Surrogate-model predictions

We ran ML-estimated r²SCAN+rVV10 on NdScO$_3$(101)/ZnCr$_2$O$_4$(100) and found that its work of interfacial separation is 2.69 J m-2. When Hf(0001)/LiZn(111) is calculated with ML-estimated r²SCAN+rVV10, the work of interfacial separation is 2.01 J m-2.